- S2CoTa5 (space group #38): ML-r²SCAN largest magnetic moment from the spin density integrated over an atomic sphere 0.90 μ_B
- TiLaN2 (space group #166): ML-r²SCAN universal elastic anisotropy (AU) 0.149
- Ta2BaO6 (space group #123): ML-r²SCAN minimum lattice thermal conductivity 1.33 W/(m·K)
- MnCaP2O7 (100) surface (space group #2), from the bulk band edges: ML-r2SCAN+U EA 2.53 eV